Surrogate-model predictions for possibly hypothetical materials (not calculations)

Rb3InN2 in Ibam, No. 72; ML-r²SCAN; static permittivity: 15
CaVSbO6 in P-31c, No. 163; ML-r²SCAN; static permittivity: 21
AcLa3Ho4B8O24 in P2_1/m, No. 11; ML-r2SCAN+U, with HSE06's ε∞; static permittivity: 14
Ag12Ir11AsS24 in P-3m1, No. 164; ML-r²SCAN; static permittivity: 14
BaAg2TiSe2S2 in C2, No. 5; ML-r2SCAN and r2SCAN+rVV10; static permittivity: 14
Ba2HfTe4 in I4/mmm; ML-r2SCAN and r2SCAN+rVV10; static permittivity: 35
ZnSc2O4 in Fd-3m; ML-r2SCANh; static permittivity: 16
RbNd2AgS4 in Cmcm, No. 63; ML-r²SCAN; static permittivity: 15
U5Te2Mo3O30 in P1, No. 1; ML-r2SCAN+U; static permittivity: 14
TiNbVO6 in Pc, No. 7; ML-r²SCAN; static permittivity: 68
SrTi8Sn15O32 in Cm; ML-r²SCAN; static permittivity: 40
LaIrAsO6 in P312, No. 149; ML-PBEsol+U; static permittivity: 18